{"compound": "ZnCuGe2F12(011)", "space_group": "No. 58", "system": "from the bulk band edges", "method": "ML-r²SCAN+U", "ionization potential [eV]": 9.56}
{"compound": "Rb2IrF6", "space_group": "P-3m1", "system": "(10-12) surface, from the bulk band edges", "method": "ML-r2SCAN meta-GGA", "ionization potential [eV]": 6.27}